ML estimates for known or invented materials (not calculations).

Mo6AuS8 (#148) was studied in ML-r2SCAN, where its second-order elastic constant C44 equals 34.2 GPa.